ML estimates for real and hypothetical materials.

At the ML-r2SCAN meta-GGA level, the (100) surface of Nb3Ti2C in P4132 shows a surface energy of 2.44 J/m2.

At the ML-r2SCAN meta-GGA level, ZrTaSi3Ni2(102) in Amm2 shows a surface energy of 1.95 J/m2.

According to ML-r2SCAN meta-GGA, Ca5La(001) in C2/m has a surface energy of 0.52 J/m2.

According to ML-DFT (PBEsol), Ti6RuPtO(010) in Pmn21 has a surface energy of 2.30 J/m2.

According to ML-r2SCAN meta-GGA, MnLuHf2N4(110) in Imma has a surface energy of 1.47 J/m2.

At the ML-r2SCAN meta-GGA level, Pt9V17As(01-12) in R3m shows a surface energy of 2.41 J/m2.

At the ML-r2SCAN meta-GGA level, the (20-21) surface of Zr2AlN in P63/mmc shows a surface energy of 1.76 J/m2.

According to ML-r²SCAN+rVV10, Si2AuAl3(10-13) in P63/mmc has a surface energy of 1.05 J/m2.

According to ML-r2SCAN meta-GGA, the (10-11) surface of Mg3Al3N5 in R3m has a surface energy of 1.79 J/m2.

According to ML-r2SCAN meta-GGA, potassium neodymium tetraphosphate(001) in P21 has a surface energy of 0.60 J/m2.

At the ML-r2SCAN meta-GGA level, AmInS2(101) in P21/m shows a surface energy of 0.41 J/m2.

According to ML-r2SCAN meta-GGA, GeMo2As4Se11(001) in C2 has a surface energy of 0.06 J/m2.